Machine-learning estimates, not calculations

compound, method, remark, work of separation [J/m²]
orthorhombic ScSi(010)/antifluorite K2S(110) junction, ML-r2SCAN+rVV10, this method failed a lab check: work of separation, 0.6
TaN(10-10) (P-62m)/orthorhombic CaAg(111) junction, ML-r2SCAN+rVV10, -, 2.9
orthorhombic Y4C5(010)/trigonal Sc2C(0001) junction, ML-r2SCAN+rVV10, -, 3
P4/mmm FePt(001) on Fd-3m YRh2(111), ML-r2SCAN+rVV10, -, 3.6
orthorhombic HfSi2(021)/cubic CsCl(110) junction, ML-r2SCAN+rVV10, this method failed a lab check: work of separation, 0.3
cubic Cu3NbSe4(110)/cubic GaP(100) junction, ML-r2SCAN+rVV10, -, 0.9
orthorhombic RuSb2(010)/rhombohedral B6As(10-11) junction, ML-r2SCAN+rVV10, -, 1.6
Ti(0001)/MgF2(101) stack, ML-r2SCAN+rVV10, this method failed a lab check: a work of adhesion's change between two substrates, 1.2